{"formula": "c-BN(110) with a LaIr5 overlayer", "xc": "ML-r2SCAN with HSE06 band edges", "remark": "this method failed a lab check", "electron injection barrier [eV]": 2.64}
{"formula": "KIn4", "sg": "I4/mmm", "case": "In and K on each other's sites, charge: 0", "xc": "ML-DFT-r2SCAN", "energy required to interchange two atoms on nearby lattice sites [eV]": 1.85}
{"formula": "Ba2 Cl1 In1 O3", "sg": "P-3m1", "xc": "ML-DFT-r2SCAN", "average electron effective mass [m_0]": 0.40}
{"formula": "Al alloyed with N (T = 400 K)", "xc": "ML-DFT-r2SCAN", "Gibbs energy of GB segregation [eV]": -0.41}
{"formula": "Cu5 Ge1 Zr1", "sg": "P21/m", "xc": "ML-DFT-r2SCAN", "estimated energy gap [eV]": 0.00}
{"formula": "C1 Mo3 N2 Re6 W6", "sg": "P2/m", "xc": "ML-DFT-r2SCAN", "room-temperature resistivity [μΩ·cm]": 26.5}
{"formula": "EuAlF5", "sg": "Immm", "xc": "ML-DFT-r2SCAN", "remark": "without LO-TO splitting", "ω_max(Γ) [cm⁻¹]": 667}
{"formula": "amorphous S91Sr9 oxide", "xc": "an ML model of a learned potential", "mass density [g/cm3]": 3.04}
{"formula": "Ta13.2Ba10.6Pb9.5Ge4.5O62.2 glass", "xc": "ML-DFT-r2SCAN", "remark": "a learned potential made the glass", "dielectric constant κ (static)": 15.9}
{"formula": "Al1 Sb1 Te3", "sg": "Cmmm", "xc": "ML-DFT-r2SCAN", "electronic dielectric permittivity ε_el (r2SCAN meta-GGA)": 12.6}
{"formula": "Re(0001) on BaO(001) (rock salt structure)", "xc": "ML-r2SCAN+rVV10 with HSE06 band edges", "electron injection barrier [eV]": 0.95}
{"formula": "AlAsSb (Sb content 37.5%)–In0.5625Ga0.4375As0.5625P0.4375 heterointerface on CdTe(001)", "xc": "ML-HSE06 with spin–orbit coupling", "remark": "this method failed a lab check", "valence band offset (first layer relative to the second layer) [eV]": -0.07}